Machine-learning estimates, not calculations

## monoclinic Ga₂O₃, Ga–Ga defect pair (Gaᵢ–Gaᵢ)
estimated HSE06 results
binding energy (positive if they attract) (Ga_i(+3) + Ga_i(+3) → Ga_i–Ga_i(+6)): -2.08 eV

## h-BN, Be–Ni defect pair (Be_B–Niᵢ)
estimated HSE06 results
binding energy (positive if they attract) (Be_B(0) + Ni_i(+1) → Be_B–Ni_i(+1)): 2.71 eV

## InGaZnO4 [P2/m], Ba on In's site next to Hf on Zn's site, an ordered alloy
ML-predicted HSE06 results
binding energy (positive if they attract) (between neutral defects): 2.92 eV

## monoclinic HfO₂ [P2₁/c], W–C defect pair (W_Hf–Cᵢ)
estimated HSE06 results
binding energy (positive if they attract) (between neutral defects): 1.47 eV

## monoclinic ZrO2 [P21/c], Se on O's site next to interstitial Zr
surrogate HSE06 results
binding energy (positive if they attract) (Se_O(+2) + Zr_i(+4) → Se_O–Zr_i(+6)): -0.75 eV

## cuprite (Cu₂O), P–Ta defect pair (P_Cu–Ta_Cu)
surrogate HSE06 results
binding energy (positive if they attract) (between neutral defects): -0.64 eV

## cubic Y₂O₃, N–P defect pair (N_O–P_O)
ML-estimated HSE06 results
binding energy (positive if they attract) (Fermi level at mid-gap): 1.46 eV

## ZrHfO₄ [Pc], Si–O defect pair (Si_Hf–Oᵢ), ordered alloy structure
estimated HSE06 results
binding energy (positive if they attract) (Fermi level at mid-gap): 0.92 eV

## MgO [Fm3̄m], N–Cu defect pair (N_O–Cuᵢ)
surrogate HSE06 results
binding energy (positive if they attract) (N_O(-1) + Cu_i(-1) → N_O–Cu_i(-2)): 0.22 eV

## wurtzite GaN [P63mc], Mn on Ga's site next to Ti on Ga's site
ML-estimated HSE06 results
binding energy (positive if they attract) (between neutral defects): 1.92 eV

## wurtzite ZnO, Sc–Cr defect pair (Sc_Zn–Crᵢ)
ML-estimated HSE06 results
binding energy (positive if they attract) (Sc_Zn(+1) + Cr_i(+2) → Sc_Zn–Cr_i(+3)): -1 eV

## 2H-WSe₂ [P6₃/mmc], Fe–Nb defect pair (Fe_W–Nb_W)
ML-predicted HSE06 results
binding energy (positive if they attract) (between neutral defects): 0.1 eV